Machine-learning estimates, not calculations

crystal; theory; remark; work of separation [J/m2]
Pmmn Cu3Al(100) on I41/a BaAu2O4(110); estimated r²SCAN+rVV10; this method failed a lab check: work of separation; 3.1
Cu(001) on MoC(10−10) (tungsten carbide structure); estimated r²SCAN+rVV10; this method has passed no lab check, and failed one on pairs that react; 3.77
film of cubic YMg(111) on cubic Li2Te(111); estimated r²SCAN+rVV10; this method failed a lab check: work of separation; 0.93
Ca(111) on Sb2O3(100) (valentinite structure); estimated r²SCAN+rVV10; this method failed a lab check: a work of adhesion's change between two substrates; 0.76
film of hexagonal Be(0001) on cubic Ti2C(100); estimated r²SCAN+rVV10; -; 3.08
P6/mmm HfB2(10-11) on R-3m RbSmS2(10-14); estimated r²SCAN+rVV10; this method failed a lab check: work of separation; 1.33
Pm-3n Nb3Au(110) on I4/m Ti5Te4(100); estimated r²SCAN+rVV10; -; 2.08
film of CrB-type NiB(010) on C49 ZrSi2(021); estimated r²SCAN+rVV10; -; 2.88
I4/m Ti5Se4(110) on P2/c YTaO4(11-1); estimated r²SCAN+rVV10; this method failed a lab check: work of separation; 0.86
I41/amd Mo2N(101) on I-42d CuInSe2(110); estimated r²SCAN+rVV10; this method failed a lab check: work of separation; 2.65
I4/mmm WSi2(110) on F-43m InSb(111)A; estimated r²SCAN+rVV10; this method failed a lab check: work of separation; 1.67
film of hexagonal Hf2S(10-12) on cubic ZrRu(100); estimated r²SCAN+rVV10; -; 5.04
Fm-3m Yb(111) on F-43m InSb(110); estimated r²SCAN+rVV10; this method failed a lab check: work of separation; 1.61
film of palmierite-type Sr3V2O8(01-12) on hexagonal GaS(0001); estimated r²SCAN+rVV10; -; 0.26
film of orthorhombic AuSn4(010) on rhombohedral TlErS2(0001); estimated r²SCAN+rVV10; this method failed a lab check: work of separation; 0.28
film of orthorhombic Pd2B(010) on tetragonal SnO2(110); estimated r²SCAN+rVV10; this method failed a lab check: work of separation; 1.66